Properties predicted by machine learning (not first-principles results).

We ran ML-r²SCAN on AgPtLa (Cmcm) and found that its reflectance at 650 nm is 49.4 %.